Ba3O33P2Sb6V4 (space group R-3c) / ML-r²SCAN / phonon free energy F_ph(100 K): 75 meV/atom
Ag7N6Na7O3P2 (space group P-42m) / ML-r²SCAN / phonon free energy F_ph(100 K): 51 meV/atom
Au2InSr (space group R-3m) / ML-r²SCAN / phonon free energy F_ph(100 K): 4 meV/atom
As2Lu2MoO11 (space group P-1) / ML-r²SCAN / phonon free energy F_ph(100 K): 72 meV/atom
NbPPt (space group Pnma) / ML-r²SCAN / phonon free energy F_ph(100 K): 33 meV/atom
Na6PtS15Sb2 (space group R3) / ML-r2SCAN+rVV10 / phonon free energy F_ph(100 K): 33 meV/atom
weberite-type NbNd3O7 (space group Pnma) / ML-r²SCAN / phonon free energy F_ph(100 K): 56 meV/atom
BaFe2N2Nd4O7 (space group P3121) / ML-r²SCAN / phonon free energy F_ph(100 K): 51 meV/atom
As3F18Tl (space group P-3) / ML-r2SCAN+rVV10 / phonon free energy F_ph(100 K): 60 meV/atom
Sr2Th2Ga5As4P5 (space group P1) / ML-r²SCAN / phonon free energy F_ph(100 K): 28 meV/atom
Ba12O34ScTiV10 (space group C2/m) / ML-r²SCAN / phonon free energy F_ph(100 K): 56 meV/atom
In2SSb2Se5 (space group Pmmm) / ML-r2SCAN+rVV10 / phonon free energy F_ph(100 K): 16 meV/atom